Machine-learning estimates, not calculations

Compound, Case, Functional, E_B (neutral) [eV]
4H-SiC, single K atom replacing Si with substitutional Na on the C site as its nearest neighbour, ML-HSE06, 4.6